| Compound | Space group | Theory | Estimated band gap [eV] |
|---|---|---|---|
| W2Pt8Bi8ReNa6 | I4/mmm, no. 139 | ML-r2SCAN | 0.00 |
| Th3Sr2GeP2N10 | Cmcm, no. 63 | ML-r2SCAN+rVV10 | 2.00 |
| Pd2IrLa4 | C2/m, no. 12 | ML-r2SCAN | 0.00 |
| FeCr3Th4Na3Rb | Cm, no. 8 | ML-PBEsol | 0.00 |